Every entry in this file is a machine-learned estimate of what the listed functional would return, not a calculated or measured result. Some random noise has been added.

Applied to the complex formed by nitrogen-site silicon and aluminum-site barium (Si_N–Ba_Al) in wurtzite aluminium nitride (P63mc), ML-HSE gives the complex binding energy for neutral pair from neutral constituents (positive = bound) as about 2.6 eV.
For the binding energy (neutral pair from neutral constituents, energy cost of separating the pair) of a complex of substitutional hydrogen on the oxygen site and the zinc self-interstitial in B4 ZnO, ML-HSE yields 0.8 eV.
Next is an interstitial tungsten atom complexed with an interstitial tungsten atom in ferroelectric orthorhombic HfO₂, where ML-HSE puts the E_bind (isolated defects minus complex) for neutral pair from neutral constituents at 1.49 eV.
The segregation energy (final minus initial energy as the dopant leaves the semiconductor interior for the best interface site) obtained with ML-r²SCAN for As substituting for Si at an interface site in the TiPt₃ (relaxed from COD 1539263)/Si(110) stack (remark: an idealized interface) is -0.7 eV.
Note that the ML-r²SCAN segregation energy for the N_Si substitutional defect at the buried interface of YGa₂-covered SiGe(110) (remark: an idealized interface) is -3.0 eV.
The binding energy (positive if they attract) (between neutral defects) obtained with ML-HSE for Na_Si–Pd_Si in alpha-quartz SiO2 is 4.31 eV.
In the ML-HSE description of Ga on Si's site next to Na on Si's site in diamond cubic Si (Fd-3m), the binding energy (positive if they attract) (between neutral defects) is about 0.85 eV.
For Ta at an interstitial site at the Si(001) face beneath a layer of CuTe (relaxed from COD 1526237) (remark: an idealized interface), the ML-r²SCAN interfacial dopant segregation energy is 0.1 eV.
ML-HSE E_b for neutral pair from neutral constituents (energy released on pairing) for interstitial Cl next to interstitial Na in diamond cubic Si (Fd-3m): 1.3 eV.
In the ML-r²SCAN description of the Ba(110)/anti-CdI2-structured Ta₂C(011̄1) junction incorporating a sheet density of 1.1e15 C atoms per cm² (remark: not checked against measurements), the interfacial work of separation is 1.85 J/m².
